Estimates, from a fitted model

The room-temperature ML-estimated polycrystalline bulk modulus of Ca1 Hf2 Ni1 O6 comes to 175 GPa.